Surrogate-model predictions for possibly hypothetical materials (not calculations)

ML-r2SCAN+rVV10 run on LuAgV2Te4 in P2_1/m finished: average electron effective mass = 1.27 m_0
ML-r²SCAN run on KCrUO6(NO3) in P2_1/c finished: average electron effective mass = 21.2 m_0
ML-r2SCAN+rVV10 run on CeGd3I9Br2Cl6 in P-3 finished: average electron effective mass = 17.9 m_0
ML-r2SCAN+rVV10 run on Cs2KSbBr6 in P21/c finished: average electron effective mass = 1.12 m_0
ML-r²SCAN run on Y8Se3SO24 in P2_12_12_1 finished: average electron effective mass = 1.73 m_0
ML-r²SCAN run on AgZn2GaS4 in I-42m finished: average electron effective mass = 0.202 m_0
ML-r²SCAN run on Sr3Ca3SnGe2O12 in P2221 finished: average electron effective mass = 0.45 m_0
ML-r2SCAN+rVV10 run on K2ThZrTl2S6 in I-4 finished: average electron effective mass = 2.02 m_0